Estimated by a model fitted to DFT

ML-predicted r2SCAN+rVV10 predicts that Pm-3m ZrIr3(110) on Cmmm Ta5B6(010) has a work per unit area to separate the interface into two free surfaces of 5.96 J/m2. ML-predicted r2SCAN+rVV10 predicts that an orthorhombic NiSi(001)/hexagonal Sr(101̄1) stack has a work per unit area to separate the interface into two free surfaces of 2.11 J/m2. ML-predicted r2SCAN+rVV10 predicts that Fm-3m TiC(100) on Fm-3m ErAs(100) has a work per unit area to separate the interface into two free surfaces of 1.17 J/m2. ML-predicted r2SCAN+rVV10 gives a tetragonal FePt(100)/cubic HfB₁₂(100) stack a work per unit area to separate the interface into two free surfaces of 4.66 J/m2. ML-predicted r2SCAN+rVV10 predicts that a cubic Co(110)/rhombohedral CaMgC₂O₆(101̄1) stack (remark: this method failed a lab check: work of separation) has a work per unit area to separate the interface into two free surfaces of 0.6 J/m2. ML-predicted r2SCAN+rVV10 gives Y(0001) on HfSi2(101) (C49 structure) (remark: this method has passed no lab check, and failed one on pairs that react) a reversible work per unit area to separate the interface into two free surfaces of 2.93 J/m2. ML-predicted r2SCAN+rVV10 gives a tetragonal Na₂HgO₂(110)/cubic K₂PdCl₆(100) stack a work per unit area to separate the interface into two free surfaces of 0.23 J/m2. ML-predicted r2SCAN+rVV10 gives a hexagonal Mg(0001)/rhombohedral KErS₂(0001) stack (remark: this method failed a lab check: work of separation) a work per unit area to separate the interface into two free surfaces of 0.2 J/m2. ML-predicted r2SCAN+rVV10 predicts that a tetragonal YSi₂(101)/hexagonal Zr(101̄0) stack has a work per unit area to separate the interface into two free surfaces of 3.43 J/m2. ML-predicted r2SCAN+rVV10 predicts that P21/c La2Si2O7(001) on Pna21 BiInO3(100) has a work per unit area to separate the interface into two free surfaces of 1.45 J/m2. ML-predicted r2SCAN+rVV10 gives an orthorhombic NiGe(101)/monoclinic Zn₃Mo₂O₉(001) stack (remark: this method failed a lab check: work of separation) a work per unit area to separate the interface into two free surfaces of 1.16 J/m2. ML-predicted r2SCAN+rVV10 gives Ag(001) on ZnTiO3(10−14) (ilmenite structure) (remark: this method failed a lab check: a work of adhesion's change between two substrates) a reversible work per unit area to separate the interface into two free surfaces of 0.82 J/m2. ML-predicted r2SCAN+rVV10 predicts that a cubic ScB₁₂(111)/trigonal CaMg₂N₂(0001) stack (remark: this method failed a lab check: work of separation) has a work per unit area to separate the interface into two free surfaces of 2.29 J/m2. ML-predicted r2SCAN+rVV10 predicts that a cubic SnTe(100)/hexagonal GdInO₃(101̄0) stack has a work per unit area to separate the interface into two free surfaces of 0.91 J/m2. ML-predicted r2SCAN+rVV10 predicts that a cubic VIr₃(110)/orthorhombic NiSb₂(101) stack has a work per unit area to separate the interface into two free surfaces of 2.99 J/m2. ML-predicted r2SCAN+rVV10 predicts that B-terminated CuAl2-type W₂B(001) with an Al(001) overlayer (remark: this method has passed no lab check, and failed one on pairs that react) has a reversible work per unit area to separate the interface into two free surfaces of 3.15 J/m2. ML-predicted r2SCAN+rVV10 predicts that a cubic SrPd₂(111)/tetragonal Pt₃Ge(211) stack has a work per unit area to separate the interface into two free surfaces of 2.79 J/m2. ML-predicted r2SCAN+rVV10 predicts that a tetragonal V₅Si₃(101)/cubic VIr₃(111) stack has a work per unit area to separate the interface into two free surfaces of 5.13 J/m2. ML-predicted r2SCAN+rVV10 predicts that a hexagonal MnBi(101̄0)/tetragonal In(101) stack has a work per unit area to separate the interface into two free surfaces of 0.96 J/m2. ML-predicted r2SCAN+rVV10 gives a tetragonal TaO₂(100)/trigonal PtSe₂(0001) stack a work per unit area to separate the interface into two free surfaces of 0.28 J/m2. ML-predicted r2SCAN+rVV10 gives a tetragonal TaRu(101)/cubic Pd₁₆S₇(110) stack a work per unit area to separate the interface into two free surfaces of 3.96 J/m2. ML-predicted r2SCAN+rVV10 predicts that a cubic PdGa(100)/hexagonal CaIn₂P₂(0001) stack (remark: this method failed a lab check: work of separation) has a work per unit area to separate the interface into two free surfaces of 1.99 J/m2. ML-predicted r2SCAN+rVV10 predicts that a hexagonal Ru₇B₃(101̄0)/trigonal PtSe₂(0001) stack has a work per unit area to separate the interface into two free surfaces of 1.73 J/m2. ML-predicted r2SCAN+rVV10 predicts that I41/amd Mo2N(101) on Fm-3m PbSe(100) (remark: this method failed a lab check: work of separation) has a work per unit area to separate the interface into two free surfaces of 2.57 J/m2. ML-predicted r2SCAN+rVV10 predicts that P42/mnm MgSb2O6(100) on I4/mmm Ba2ZnN2(001) has a work per unit area to separate the interface into two free surfaces of 1.21 J/m2. ML-predicted r2SCAN+rVV10 gives a cubic NbRh₃(110)/orthorhombic Sb₂S₃(101) stack (remark: this method failed a lab check: work of separation) a work per unit area to separate the interface into two free surfaces of 2.59 J/m2. ML-predicted r2SCAN+rVV10 gives a hexagonal PdTe(101̄0)/cubic MgCu₂(110) stack a work per unit area to separate the interface into two free surfaces of 1.81 J/m2. ML-predicted r2SCAN+rVV10 predicts that a tetragonal MnPt(001)/tetragonal PbBrF(001) stack (remark: this method failed a lab check: work of separation) has a work per unit area to separate the interface into two free surfaces of 0.74 J/m2. ML-predicted r2SCAN+rVV10 predicts that scheelite-type SrMoO₄(001) with an Au(001) overlayer (remark: this method failed a lab check: a work of adhesion's change between two substrates) has a reversible work per unit area to separate the interface into two free surfaces of 0.55 J/m2. ML-predicted r2SCAN+rVV10 gives a hexagonal Tm(0001)/cubic CsBr(100) stack (remark: this method failed a lab check: work of separation) a work per unit area to separate the interface into two free surfaces of 0.59 J/m2. ML-predicted r2SCAN+rVV10 gives a cubic DyH₂(111)/tetragonal Hf₃Te₂(001) stack a work per unit area to separate the interface into two free surfaces of 0.69 J/m2. ML-predicted r2SCAN+rVV10 gives a cubic NdSe(100)/cubic CsCl(100) stack (remark: this method failed a lab check: work of separation) a work per unit area to separate the interface into two free surfaces of 0.51 J/m2.